Predictions of a model fitted to DFT for possibly hypothetical materials.

Formula  Space group  Method  Remark  Predicted least direct gap [eV]
Co1 F9 Tl2  C2/m  ML-hybrid DFT (HSE06)  -  3.72
Ag8 Al7 Ca1 Co3 O20  I4̄m2  ML-r2SCANh  -  1.78
Mg2CeThO6  I222  ML-hybrid DFT (HSE06)  -  3.84
O12 Sr5 Tc2  Cmcm  ML-DFT (r2SCAN)  -  1.25
C₂H₉AgNb₂O₂  P1  ML-hybrid DFT (HSE06)  -  2.60
Tl3SbSe2S2  Fmm2  ML-r2SCAN+rVV10  -  1.27
Be2 H8 Li1 Y1  P3̄  ML-hybrid DFT (HSE06)  -  4.65
Cu1 Gd2 In1 O6  P2/m  ML-r2SCAN+rVV10  -  0.89
C17H16BrClSe2Pt  P-1  ML-r2SCAN+rVV10  -  2.42
H1 Nd1 O1  P4/nmm  ML-r2SCAN+rVV10  4f levels left out  2.79
Br4 C10 Cl5 N1 O2 S1  P1̄  ML-r2SCAN+rVV10  -  2.53
Br8 Ca1 Tl6  Fm3̄m  ML-hybrid DFT (HSE06)  -  3.28
Al1 Cl4 N1 Te2  Pnma  ML-r2SCAN+rVV10  -  1.56
Sc2O2Se  I4/mmm  ML-hybrid DFT (HSE06)  -  3.08
Fe1 Ge2 O5  Pnma  ML-hybrid DFT (HSE06)  -  2.27
Co1 O3 Pd1  Pnma  ML-r2SCAN+U  -  0.66
As2 S3 Y4  P3̄m1  ML-hybrid DFT (HSE06)  -  1.44
K1 Na1 O3 Pb1  P2₁/m  ML-hybrid DFT (HSE06)  -  2.56
Ag1 K1 Nb1 O5 Pr1  P4/nmm  ML-DFT (r2SCAN)  4f levels left out  2.40
C₁₂H₁₂Cl₂As₂O₃  P1̄  ML-r2SCAN+rVV10  -  3.62
Co1 F7 Mg1 Mo1  P2₁/c  ML-r2SCAN+U  -  3.50
Bi1 Br6 Cs1 Na2  R3  ML-hybrid DFT (HSE06)  -  4.40
F6 Hg1 Sb1 Sr1  P1  ML-hybrid DFT (HSE06)  -  2.43
FeSbSe  P21/c  ML-rev-vdW-DF2  -  0.65
O7 Pd3 Zn1  R3̄m  ML-hybrid DFT (HSE06)  -  2.84
Ba1 F1 O5 P1 Te1  P2₁  ML-r2SCAN+D4  -  4.53
Ag1 La2 S4 Tl1  Cmcm  ML-hybrid DFT (HSE06)  -  2.57
Hf1 O8 Sc1 Si1 V1  I4̄m2  ML-DFT (r2SCAN)  -  2.48
O6 Rb1 S6 Te4 Tl1  C2/m  ML-DFT (r2SCAN)  -  1.98
Cd2 O5 Sm2  Pbam  ML-hybrid DFT (HSE06)  4f levels left out  2.80
C12H11FeFO5S  P-1  ML-hybrid DFT (HSE06)  -  4.45
Be2 Se8 Si5  P2₁  ML-r2SCAN+rVV10  -  1.83